Rough figures, taken from calculations and perturbed at random

approximate HSE06 gives substitutional fluorine on the oxygen sublattice next to lanthanum replacing a hafnium atom in HfO2 (Pca21) a Fermi-level-dependent binding energy at mid-gap of 0.11 eV.